A dilute Ta solute in Cr [Im-3m] was studied in ML-DFT (r2SCAN), where its heat of solution ΔH_sol from the pure element equals 0.64 eV.